# Output of a DFT surrogate (not calculations)

Crystal; Symmetry; Theory; Total (electronic + ionic) dielectric constant
Gd₆CoI₁₀; P1̄; ML-r²SCAN+rVV10 and HSE06; 9.8
Zr₅SN₆; P3̄m1; ML-r2SCAN meta-GGA; 43.8
Cs₂Cu₄H₄IBr; P1̄; ML-r²SCAN and r²SCAN+rVV10; 7.0
Bi₆Cr₂O₁₅; Ccc2; ML-r2SCAN meta-GGA; 24.7
Sc₆O₉(BO₃)N; P6̄; ML-r2SCAN meta-GGA; 17.0
MgSrCr2O8; R-3; ML-r2SCAN meta-GGA; 9.6
TlGdP2S6; P-1; ML-r2SCAN meta-GGA; 13.3
AgFeO(SeO₃); P1̄; ML-r²SCAN+U and HSE06; 12.5
MnZnS₂; Pna2₁; ML-r2SCAN meta-GGA; 8.3
CdIn₄I₆; P4/mnc; ML-r²SCAN and r²SCAN+rVV10; 48.5
CsTmMgSe₃; Cmcm; ML-r²SCAN and r²SCAN+rVV10; 9.9
BaDyF₅; P4/mmm; ML-r2SCAN meta-GGA; 10.8
YB₂SO₄F₉; R3̄m; ML-r2SCAN meta-GGA; 4.42
AgZnInF₆; R3; ML-r2SCAN meta-GGA; 6.9
K₂Na₂BiSe₄NO₁₈; P1̄; ML-r2SCAN meta-GGA; 8.4
LaFe₂BiO₇; C2/c; ML-r2SCAN meta-GGA; 21.9